Approximate values from a learned model (not calculations)

Q: What does ML-HSE06 with spin–orbit coupling give for the GaAsP (18.75% P)/AlGaAs (31.25% Al) heterojunction, coherently strained to (001)-oriented GaAs (remark: this method failed a lab check)?
A: The electron barrier from the first layer into the second is 0.13 eV.

Q: What does ML-r2SCAN give for Ge6HfMoTa2W5 (Amm2, no. 38)?
A: The plasma frequency is 2.76 eV.

Q: What does ML-r2SCAN+rVV10 give for amorphous P16Sn19Si14Se51 (remark: a learned potential made the glass)?
A: The density is 4.26 g/cm³.

Q: What does ML-r2SCAN with HSE06's shift give for In–Si–As–Te glass (7 at.% In, 14 at.% Si, 10 at.% As and 69 at.% Te) (remark: a learned potential made the glass; this method failed a lab check)?
A: The estimated Tauc gap is 0.84 eV.

Task: estimate the ML-r2SCAN+rVV10 result for Al2Ca3Mg2N6Na2(1 0 -2) (P2_1/c, no. 14).
Answer: ionization energy 2.80 eV

Task: estimate the ML-r2SCAN result for Ba2C3Ca6N2NaNi5(1 -1 0) (P1, no. 1).
Answer: surface energy 0.69 J/m²

Task: estimate the ML-r2SCAN result for Ac2ZnCrH2O6 (Pnma).
Answer: electron effective mass 5.3 electron masses

Task: estimate the ML-r2SCAN result for amorphous Cu63Al37 oxide (remark: a learned potential made the glass).
Answer: static dielectric constant 11.1

Q: What does ML-r2SCAN with HSE06's shift give for Sn–Zr–Se glass (18 at.% Sn, 8 at.% Zr and 74 at.% Se) (remark: a learned potential made the glass; this method failed a lab check)?
A: The estimated Tauc gap is 1.22 eV.

Task: estimate the ML-r2SCAN with HSE06's shift result for Si-La-Ca-O-N glass (cation ratio Si:La:Ca = 86:10:4, N/(N+O) = 0.16) (remark: a learned potential made the glass; this method failed a lab check).
Answer: estimated Tauc gap 5.74 eV

Q: What does ML-r2SCAN give for a (1 1 0) slab of neodymium iron garnet (Fe5Nd3O12)?
A: The adsorption energy of F by r2SCAN is -1.11 eV.

Q: What does ML-HSE06 give for BH2NO (Cc, no. 9)?
A: The estimated band gap is 7.01 eV.

Q: What does ML-HSE06 give for Cl_O in MgNiO2 (R-3m, no. 166) (remark: further charges may be stable)?
A: The transition level above valence band (+1/0) is 4.55 eV.

Task: estimate the ML-r2SCAN with HSE06 band edges result for V_Ti in CaGeO5Ti (C2/c, no. 15) (remark: further charges may be stable).
Answer: transition level above valence band (0/-1) 1.97 eV

Task: estimate the ML-r2SCAN+U result for GeNi2O6Pb (R3, no. 146).
Answer: estimated band gap 0.92 eV

Q: What does ML-r2SCAN+rVV10 give for amorphous Ga65Te35 (remark: a learned potential made the glass)?
A: The density is 5.49 g/cm³.